Q: What does an ML model of the study of adsorption in HSE06 (starting from r2SCAN+rVV10's structures) give for a Lu3Pd4(02-21) slab (R-3)?
A: The adsorption energy of S by HSE06 is -2.58 eV.

Q: What does ML-RPBE give for the (10-10) surface of BaInGe (P63/mmc)?
A: The adsorption energy of N by RPBE is 0.65 eV.

Task: estimate the ML model of the study of adsorption in HSE06+D4 (starting from r2SCAN+rVV10's structures) result for a Bi2Pd3S6(01-16) slab (P-3m1).
Answer: adsorption energy of O by HSE06+D4 1.46 eV

Q: What does ML-RPBE give for a Gd2GePd3(10-12) slab (P6_3/mmc)?
A: The adsorption energy of O by RPBE is -1.73 eV.